Formula  Method  Remark  W_sep (unrelaxed) [J/m²]
crystalline ZrMoC2 on top of ZrO2, with 4.5 O/nm² at the interface  ML-r2SCAN  a learned potential made the glass  3.8
crystalline CuIr on top of ZrO2, with 7 O/nm² at the interface  ML-r2SCAN  a learned potential made the glass  2.0
Ir3Si on top of SiO2  ML-r2SCAN  a learned potential made the glass  0.6
crystalline MoZrN2 on top of Al2O3  ML-r2SCAN  a learned potential made the glass  1.9
Zr3Mg on amorphous HfSiO4 with 2 O/nm² between them  ML-r2SCAN  a learned potential made the glass  2.2
Sr3V on top of HfO2  ML-r2SCAN  a learned potential made the glass  2.8
crystalline Ti3ZrC4 on top of Al2O3  ML-r2SCAN  a learned potential made the glass  1.5
crystalline AlRu on top of HfSiO4  ML-r2SCAN  a learned potential made the glass  1.5
Ga3Ag on top of SiO2  ML-r2SCAN  a learned potential made the glass  0.1
Al3Y on top of Al2O3, with 7 O/nm² at the interface  ML-r2SCAN  a learned potential made the glass  2.6
crystalline MoTi on top of HfSiO4  ML-r2SCAN  a learned potential made the glass  2.8
BaCo on amorphous HfSiO4 with 7 O/nm² between them  ML-r2SCAN  a learned potential made the glass  2.1